ML estimates for materials that may not exist (not simulated directly)

LiTaTeO6 (R3)
functional: ML-G0W0 with spin-orbit coupling
predicted band gap: 4.82 eV

chrome carbide (001)/copper tungsten sulfide (001) junction
functional: ML-r2SCAN+rVV10
remark: this method failed a lab check
work of separation: 1.80 J/m²

InAlP2(001) with a TaNi3 overlayer
functional: ML-r2SCAN with HSE06 band edges
remark: this method failed a lab check
electron barrier: 1.11 eV

Au2Pb on Si(001), with segregated S
functional: ML-r2SCAN with HSE06 band edges
remark: this method failed a lab check
electron barrier: 0.54 eV

glassy Ga–Ge–Se (24 at.% Ga, 3 at.% Ge and 73 at.% Se)
functional: ML-r2SCAN+D3
remark: a learned potential made the glass
formation energy: -0.31 eV/atom

LiMg2CoFeS5 (C2, #5)
functional: ML-r2SCAN+rVV10
shear modulus: 19.4 GPa

Zn0.875Cd0.125Se/ZnSe on InP(110)
functional: ML-HSE06 + SOC
remark: this method failed a lab check
electron barrier from the first layer into the second: 0.06 eV

LiUO2(BO3) (P21/c, #14)
functional: ML-HSE
electronic permittivity: 3.26

Ga2Au3Hg4 (C2/m, #12)
functional: ML-r²SCAN
energy of formation: 0.02 eV per atom

Sm2Re2O7 (Fd-3m)
functional: ML-HSE
electronic permittivity: 5.40

gallium nitride/a-Ca0.6Si0.4O1.2N0.13 interface
functional: ML-r2SCAN with hybrid band edges
remark: a learned potential made the glass; this method failed a lab check
electron barrier: 2.22 eV

glassy HfSiLuAlOx (Hf:Si:Lu:Al = 41:28:17:14)
functional: ML-r²SCAN
remark: a learned potential made the glass
static dielectric constant: 11.6